Surrogate-model predictions

Q: What does ML-DFT-HSE06 give for a nearest-neighbor P_Hf–Feᵢ pair in hafnium dioxide [Pca2₁] (remark: shallow levels aren't counted)?
A: The (3-/-) thermodynamic transition level above the valence band edge is 5.03 eV.